Estimated by a model fitted to DFT

Within estimated r2SCAN, Si migration by the interstitial mechanism in HfO2 (P21/c) (monoclinic, charge +2) is found to have a migration barrier of 2.67 eV. Within ML-estimated HSE06, Se interstitial migration in wurtzite AlN (P63mc, No. 186) (2- charge state) is found to have a migration barrier of 1.53 eV. Co interstitial migration in bixbyite In2O3 (Ia-3, No. 206) (1+ charge state) was studied in estimated r2SCAN, where its migration barrier equals 0.85 eV. Within surrogate HSE06, migration of the Re_Ga–V_Ga pair in zinc-blende GaSb (F-43m, No. 216) (1- charge state) is found to have a migration barrier of 1.98 eV. Migration of the Mn_Ti–V_Ti pair in anatase TiO2 (I41/amd, No. 141) (3- charge state) was studied in ML-estimated HSE06, where its migration barrier equals 2.55 eV. Within ML-r2SCAN, Pd interstitial migration in rutile GeO2 (P42/mnm, No. 136) (neutral charge state) is found to have a migration barrier of 0.39 eV. Nb migration by the interstitial mechanism in ZnSe (F-43m) (zinc-blende, charge +2) was studied in surrogate r2SCAN, where its migration barrier equals 1.12 eV. Ar interstitial migration in zircon-type HfSiO4 (I41/amd, No. 141) (2- charge state) was studied in ML-r2SCAN, where its migration barrier equals 0.56 eV.